These calculated values have been blurred a little, so none is exact

When the N_O-W_Hf complex in HfZrO4 (space group Pc) (an ordered alloy) is calculated with approximate HSE06 (remark: a level of N_O–W_Hf may be missing), the binding energy associated with N_O(-1) + W_Hf(+2) → N_O–W_Hf(+1) is 1.43 eV.
We ran approximate r2SCAN on the +3 state of interstitial La in HfO2 (space group Pca21) (polar orthorhombic) (remark: In r2SCAN a form with the displaced host atom further from the guest, or the host further rearranged, lies up to 0.3 eV below the lowest compact form; The r2SCAN search in 96 sites also met a path whose top is at only about 2.9 eV) and found that its long-range migration barrier (along [0 0 1]) is 3.64 eV.
We ran approximate r2SCAN on diffusing Pd interstitials [0] in GaSb (space group F-43m) (zinc-blende) and found that its long-range migration barrier (in all three dimensions) is 0.51 eV.
When the nearest-neighbour pair of As on the C sublattice and S substituting for C in C (space group Fd-3m) is calculated with approximate HSE06 (remark: As_C–S_C(0) has rearranged away from the named sites; the host may rearrange around As_C–S_C(0)), the energy gain upon As_C(0) + S_C(0) → As_C–S_C(0) is 2.92 eV.
We ran approximate HSE06 on Ag on Cd's site next to As on Te's site in zinc-blende CdTe and found that its reaction energy gain for Ag_Cd(-1) + As_Te(-1) → Ag_Cd–As_Te(-2) is -0.47 eV.
We ran approximate HSE06 on Ar atom at an interstitial site [0] in SnO (tetragonal) (remark: The lowest form's or the saddle's largest moves, in the smaller cell and then in HSE06, add up to over 0.8 Å, so HSE06's value is less sure) and found that its activation energy for migration (within the (0 0 1) plane) is 0.02 eV.
We ran approximate HSE06 on a nearest-neighbor pair of an O_i interstitial and an O interstitial in monoclinic ZrO2 (space group P21/c) and found that its binding energy (positive if they attract) (O_i(-2) + O_i(-2) → O_i–O_i(-4)) is -0.46 eV.
When the nearest-neighbour configuration of C occupying one S site and P at a site normally held by S in bulk 2H-MoS2 is calculated with approximate HSE06 (remark: C_S–P_S(-2) has its parts in two layers), the pair binding energy (C_S(-1) + P_S(-1) → C_S–P_S(-2)) is -0.21 eV.